La₆InGa₃ [P2₁/m] by ML-r²SCAN → energy of formation -0.5 eV per atom
TlScTe2 [P63/mmc] by ML-HSE → energy of formation -1.1 eV per atom
BeNi₂MnO₆ [P2₁/c] by ML-r2SCAN+U → energy of formation -1.6 eV per atom
W2Au3P5 [R-3m] by ML-r2SCAN+rVV10 → energy of formation -0.2 eV per atom